Machine-learning estimates, not calculations

Compound & Method & Remark & Work of separation [J/m²] \\
\hline
P4/mmm NbRu(101)/P41212 TeO2(100) stack & ML-predicted r2SCAN+rVV10 & this method failed a lab check: work of separation & 3.6 \\
I4/mmm HfH2(112)/Pm-3m ZrIr3(110) stack & ML-predicted r2SCAN+rVV10 & - & 4.2 \\
P42/mnm IrO2(110)/P63/mmc Ta2GaC(0001) stack & ML-predicted r2SCAN+rVV10 & - & 5 \\
P-62m TaN(10-10)/I4/mmm Gd2BiO2(001) stack & ML-predicted r2SCAN+rVV10 & - & 3.2 \\